Zn2Mo3S8 (R-3m, #166) by ML-r2SCAN+U => magnetization 0.005 T